Machine-learning estimates, not calculations

We ran estimated r2SCAN+rVV10 on a Pt$_3$Ge(112) [I4/mcm]/zinc metastannate (11-20) [R3c] stack (remark: this method failed a lab check: work of separation) and found that its work of separation is 1.89 J/m².
We ran estimated r2SCAN+rVV10 on a La$_4$Ti$_3$O$_{12}$(01-12) [R-3]/sodium bismuthate (0001) [R-3] stack and found that its work of separation is 1.28 J/m².